Note: every value here is a machine-learned estimate of the named method's result; none was calculated or measured. Some random noise has been added.

ML-estimated r2SCAN segregation energy (best interface site versus semiconductor bulk, negative values favour pile-up) for substitutional In on the Si site at the interface of AuZn on Si(110) (remark: an idealized interface): -0.9 eV.
Q: What is the ML-estimated HSE06 pairing energy for neutral pair from neutral constituents (positive means attraction) for a pair made of the tungsten interstitial and tungsten substituting for silicon in zinc-blende Si0.5Ge0.5 (alloy with ordered site occupancy)? A: 1.9 eV.
For the binding energy (positive if they attract) (between neutral defects) for the Pt(In)-Vac(P) associate in InP, the ML-estimated HSE06 value is 0.8 eV.
Note on Cd on Ge's site next to P on Ge's site in zinc-blende SiGe (F-43m, an ordered alloy): Eb for neutral defects (energy released on pairing) with ML-estimated HSE06 is 1.4 eV.
Modelling the F_i–Be_Al complex in AlAs with ML-estimated HSE06, one finds that the pair binding energy for neutral pair from neutral constituents (positive = bound) is 0.8 eV.
The interface segregation energy (referenced to the dopant inside the semiconductor, negative if the best interface site attracts it) for P occupying one Ge site at the interface of a-PrYO3 on Ge(001) (remark: an idealized interface; a learned potential made the glass), according to ML-estimated r2SCAN, is -1.5 eV.
We report the ML-estimated r2SCAN dopant segregation energy for the H_i defect at the interface that SiGe(001) forms with NbIr (remark: an idealized interface) as -1.49 eV.
ML-estimated HSE06 | phosphorus replacing oxygen neighboring the carbon interstitial in C-type Y2O3 | binding energy (positive if they attract) (between neutral defects) | about 3.01 eV
The short answer is that the ML-estimated r2SCAN impurity-modified work of separation for the Ag(001)/GeO2(100) (rutile structure) interface after the addition of C at a dose of 2.6e14 cm^-2 (remark: not checked against measurements) is 0.05 J m⁻².
Property: binding energy of the complex for neutral defects (positive if bound); system: a vacancy of Al next to Br on O's site in α-Al2O3 (R-3c); ML-estimated HSE06 value: 9.2 eV.
